| Crystal | Symmetry | Method | Predicted energy gap [eV] |
|---|---|---|---|
| La4Ti3O12 | P31c | ML-HSE06 | 4.6 |